Machine-learning estimates, not calculations

Task: estimate the ML-predicted r2SCAN+rVV10 result for Pnma PtSi(100) on Pm-3n W(111).
Answer: work of separation 5.39 J/m²

Task: estimate the ML-predicted r2SCAN+rVV10 result for P42/mnm TaO2(110) on Im-3m Ta(110).
Answer: work of separation 2.87 J/m²

Task: estimate the ML-predicted r2SCAN+rVV10 result for orthorhombic TiSi(210) on a hexagonal WN(0001) substrate.
Answer: work of separation 4.82 J/m²

Task: estimate the ML-predicted r2SCAN+rVV10 result for rhombohedral Ti2O3(0001) on a C49 HfGe2(010) substrate.
Answer: work of separation 2.23 J/m²

Q: What does ML-predicted r2SCAN+rVV10 give for cubic RbAu(110) on a t-HfO2(100) substrate?
A: The work of separation is 0.7 J/m².

Task: estimate the ML-predicted r2SCAN+rVV10 result for Fm-3m Cs2ZrCl6(110) on P4/nmm LaOF(100).
Answer: work of separation 0.29 J/m²

Task: estimate the ML-predicted r2SCAN+rVV10 result for cubic TiC(100) on a cubic GaN(110) substrate (remark: this method failed a lab check: work of separation).
Answer: work of separation 2.34 J/m²

Task: estimate the ML-predicted r2SCAN+rVV10 result for orthorhombic Cr3C2(100) on a cubic AlP(110) substrate (remark: this method failed a lab check: work of separation).
Answer: work of separation 2.74 J/m²